single-layer ZrSe$_{3}$ on a Cr(110) electrode
functional: ML-r²SCAN+rVV10 with HSE06 band edges
remark: this method failed a lab check
electron Schottky barrier: 0.1 eV

Hf$_{2}$MoO$_{7}$ (hafnium molybdenum oxide) (#14)
functional: ML-r2SCAN meta-GGA
hole effective mass: 7 mₑ